BaFe$_4$As$_4$ in Pmm2, No. 25 by ML-r²SCAN => E$_{form}$ -0.39 eV per atom
Sc$_3$GeSe$_2$ in P-3m1, No. 164 by ML-r2SCAN+D4 => bulk modulus B$_0$ 83 GPa
InAs/MgS$_{0.125}$Se$_{0.625}$Te$_{0.25}$ interface on GaAs(001) by ML-HSE06+SOC (remark: this method failed a lab check) => band offset VBM(InAs) − VBM(MgS$_{0.125}$Se$_{0.625}$Te$_{0.25}$) 1.24 eV
Ba$_2$V(BO$_3$)$_2$ in C2/m, No. 12 by ML-r2SCAN+U => electron band mass 1.44 m0
Sc$_4$Y$_3$Te in Cmmm, No. 65, neutral $\mathrm{V_{Te}}$ defect, in the tellurium-rich limit by ML-r2SCAN+rVV10 => formation enthalpy 4.36 eV
amorphous Pr2Zn2O5 on monolayer WS2 by ML-r2SCAN with hybrid band edges (remark: a learned potential made the glass; this method failed a lab check; 4f levels left out) => electron tunneling barrier 2.12 eV
Al0.625Ga0.375Sb/AlAs0.3125Sb0.6875 on InP(001) by ML-HSE06+SOC (remark: this method failed a lab check) => band offset CBM(AlAs$_{0.3125}$Sb$_{0.6875}$) − CBM(Al$_{0.625}$Ga$_{0.375}$Sb) -0.04 eV
Mn$_3$SnBi in R-3m, No. 166 by ML-r2SCAN+rVV10 => estimated E$_{gap}$ 0.00 eV
Sr$_3$Ca$_5$Mn$_8$O$_{23}$ in Pm, No. 6 by ML-r2SCAN+U => estimated E$_{gap}$ 0.00 eV
Sn$_4$CoAl$_2$(11-20) surface in R-3m, No. 166 by ML-BEEF-vdW, on RPBE's structures => E$_{ads}$ of CO (BEEF-vdW) -1.22 eV
LaMg$_3$Bi$_3$ in R-3, No. 148 by ML-HSE => estimated E$_{gap}$ 1.06 eV
Ti$_4$Si$_3$Sb$_5$(201) surface in P-42m, No. 111 by ML-r²SCAN => WF 4.49 eV
Sr$_3$Ga$_4$Sb$_4$ in Pmmm, No. 47 by ML-r2SCAN+rVV10 => E$_{form}$ -0.65 eV per atom
FeTa$_2$ in Fd-3m, No. 227 by ML-PBEsol+SOC => electron-phonon resistivity at 300 K 97 μΩ cm
Na$_2$Ni$_2$Mo$_3$O$_{12}$ in Pna2$_1$, No. 33 by ML-r2SCAN+U+rVV10 => shear modulus G 30.7 GPa
melt-quenched amorphous Ge$_{24}$Si$_{10}$Sb$_{30}$Te$_{24}$S$_{12}$ by an ML model of a learned potential => mass per unit volume 4.92 g/cc